Surrogate-model predictions

| Compound | Method | Remark | Result |
|---|---|---|---|
| orthorhombic CrB (010)/orthorhombic Ca₂SnO₄ (111) | ML-predicted r²SCAN+rVV10 | this method failed a lab check: work of separation | work per unit area to separate the interface into two free surfaces 2.1 J m⁻² |
| hexagonal Co (0001)/trigonal Ag₂BaS₂ (0001) | ML-predicted r²SCAN+rVV10 | this method failed a lab check: work of separation | work per unit area to separate the interface into two free surfaces 1.1 J m⁻² |
| rock-salt InTe (100)/tetragonal SnO₂ (100) | ML-predicted r²SCAN+rVV10 | this method failed a lab check: work of separation | work per unit area to separate the interface into two free surfaces 0.7 J m⁻² |
| CoAl (110) bonded to TaN (110) (rock salt type) | ML-predicted r²SCAN+rVV10 | this method has passed no lab check, and failed one on pairs that react | reversible work per unit area to separate the interface into two free surfaces 3.7 J m⁻² |
| I41/amd MoB(001) on Pnma TiSi(001) | ML-predicted r²SCAN+rVV10 | - | work per unit area to separate the interface into two free surfaces 3.3 J m⁻² |
| tetragonal BaNb₄O₆ (001)/fcc Pt (100) | ML-predicted r²SCAN+rVV10 | - | work per unit area to separate the interface into two free surfaces 2.3 J m⁻² |
| tetragonal MnIr (112)/trigonal Li₂CeP₂ (101̄1) | ML-predicted r²SCAN+rVV10 | this method failed a lab check: work of separation | work per unit area to separate the interface into two free surfaces 2.3 J m⁻² |
| cubic YIr₂ (110)/rock-salt LiI (110) | ML-predicted r²SCAN+rVV10 | this method failed a lab check: work of separation | work per unit area to separate the interface into two free surfaces 1.1 J m⁻² |
| tetragonal MgF₂ (100)/anti-Ruddlesden–Popper Ca₄Bi₂O (001) | ML-predicted r²SCAN+rVV10 | - | work per unit area to separate the interface into two free surfaces 0.8 J m⁻² |
| orthorhombic PdSi (011)/hexagonal TaB₂ (101̄2) | ML-predicted r²SCAN+rVV10 | - | work per unit area to separate the interface into two free surfaces 3 J m⁻² |
| tetragonal Ni₂B (101)/wurtz-stannite Cu₂CdSiS₄ (110) | ML-predicted r²SCAN+rVV10 | this method failed a lab check: work of separation | work per unit area to separate the interface into two free surfaces 1.6 J m⁻² |
| cubic Mo₃Ge (100)/rock-salt NaI (110) | ML-predicted r²SCAN+rVV10 | this method failed a lab check: work of separation | work per unit area to separate the interface into two free surfaces 0.7 J m⁻² |
| L12 Ni₃Si (111)/orthorhombic LaRh (010) | ML-predicted r²SCAN+rVV10 | - | work per unit area to separate the interface into two free surfaces 2.7 J m⁻² |
| hexagonal Ti₂AlC (0001)/tetragonal Pd₄Se (001) | ML-predicted r²SCAN+rVV10 | - | work per unit area to separate the interface into two free surfaces 5 J m⁻² |
| L12 ThRh₃ (110)/tetragonal BaTiO₃ (100) | ML-predicted r²SCAN+rVV10 | this method failed a lab check: work of separation | work per unit area to separate the interface into two free surfaces 2.5 J m⁻² |
| Os (0001) bonded to zircon-structured YVO₄ (110) | ML-predicted r²SCAN+rVV10 | this method failed a lab check: a work of adhesion's change between two substrates | reversible work per unit area to separate the interface into two free surfaces 1.1 J m⁻² |